Within ML-r2SCAN meta-GGA, a stack with a mixed oxide of magnesium (75%) and holmium (25%) between amorphous SiO2 and amorphous HfO2 (remark: a learned potential made the glass; this method failed a lab check; the HfO2 is largely crystalline) is found to have a threshold shift of -0.341 V.

Within ML-RPBE, the (11-20) surface of Sr2RhCu (R3m) is found to have an adsorption energy of H by RPBE of -0.47 eV.